| formula | symmetry | case | functional | remark | result |
|---|---|---|---|---|---|
| YGa2 in contact with Si(111), with Hf segregated at the interface | - | - | ML-r2SCAN with HSE06 band edges | this method failed a lab check | barrier height Φ_Bn 0.3 eV |
| GaAs/Zn0.8125Mg0.1875S0.125Se0.875 interface grown on AlAs0.8125Sb0.1875(001) | - | - | ML-HSE06+SOC | this method failed a lab check | E_c(Zn0.8125Mg0.1875S0.125Se0.875) - E_c(GaAs) 0.3 eV |
| I41/amd ScVO4(110) on I4mm Pb2ZrTiO6(100) [perovskite (110)] | - | - | ML-r2SCAN+rVV10 with HSE06 band edges | - | E_v(ScVO4) - E_v(Pb2ZrTiO6) -1.3 eV |
| amorphous As64Si8Se28 | - | - | ML-r2SCAN+D3 | a learned potential made the glass | formation energy per atom 0.0 eV/atom |
| lanthanum zirconium oxide pyrochlore | - | Mg-on-La substitution | ML-r2SCAN with HSE06 band edges | further charges may be stable | (0/−) thermodynamic transition level above the valence band edge 0.8 eV |
| Al(001)/scheelite-type LiYF4(101) stack | - | - | ML-r2SCAN+rVV10 with HSE06 band edges | - | barrier height Φ_Bn 3.4 eV |
| Na2SnGeAt3Cl3 | C2, no. 5 | - | ML-r²SCAN | - | r2SCAN electronic dielectric constant 5.5 |
| Si0.54La0.46O1.77 glass | - | - | ML-r²SCAN | a learned potential made the glass | formation energy per atom -3.3 eV/atom |
| Si0.62P0.26Y0.06Zn0.06O2.04 glass | - | - | ML-r2SCAN+rVV10 | a learned potential made the glass | elastic modulus 59 GPa |
| PaHfN2 | P4/mmm, no. 123 | (104)-oriented surface | an ML model of the study of adsorption in HSE06 (starting from r2SCAN's structures) | - | DFT-HSE06 adsorption energy of atomic oxygen -2.3 eV |
| RuAsTe | P2_1/c, no. 14 | Sb-on-Te substitution | ML-HSE | further charges may be stable | (0/−) thermodynamic transition level above the valence band edge 0.0 eV |
| LaPdCu2 | Pmma, no. 51 | (100)-oriented surface | ML-r²SCAN | - | E_surf 1.1 J m-2 |
| amorphous Ti0.6Ta0.4O2.2/GaAs stack | - | - | ML-r2SCAN with hybrid band edges | a learned potential made the glass; this method failed a lab check | E_c(Ti0.6Ta0.4O2.2) - E_c(GaAs) 0.8 eV |
| Ni(111) on WSi2(001) (molybdenum disilicide structure) | - | - | ML-r2SCAN+rVV10 | this method failed a lab check | reversible work per unit area to separate the interface into two free surfaces 4.5 J m-2 |
| ZrZn in contact with O-terminated diamond(110) | - | - | ML-r2SCAN with HSE06 band edges | this method failed a lab check | barrier height Φ_Bn 3.4 eV |
| Hf2Pd in contact with Si(110) | - | - | ML-r²SCAN | - | interfacial energy per unit area (γ_int) 0.3 J m-2 |
| AgTaO3/KNbO3 interface grown on Na0.5Ag0.5NbO3(001) | - | - | an ML model of a dielectric-dependent hybrid+SOC | this method failed a lab check | E_v(AgTaO3) - E_v(KNbO3) 0.6 eV |
| LiLuTe2 | P-3m1, no. 164 | - | ML-r²SCAN | - | high-frequency dielectric constant 7.6 |
| Mg15HgS16 | Cmm2, no. 35 | - | ML-r2SCAN, averaged at 300 K, over all directions | - | mean hole effective mass m_h* 2.2 m0 |
| TaIrSn | P4_2/mmc, no. 131 | (101)-oriented surface | ML-r2SCAN+rVV10 | - | E_surf 2.4 J m-2 |
| Zr3Ru on amorphous SiO2 | - | - | ML-r²SCAN | a learned potential made the glass | work of separation W_sep without relaxation 2.8 J m-2 |
| Ag2Au3 | I4/mmm, no. 139 | - | ML-r²SCAN | - | shear modulus 25 GPa |
| BaGeO3(001) [P2_12_12_1]/BaTiO3(100) [P4mm] heterointerface | - | - | ML-r2SCAN+rVV10 with HSE06 band edges | - | E_v(BaGeO3) - E_v(BaTiO3) -0.9 eV |
| Al0.69Ge0.25Mg0.06O1.6 glass | - | - | ML-r2SCAN+rVV10 | a learned potential made the glass | mass density (ρ) 3.6 g/cm3 |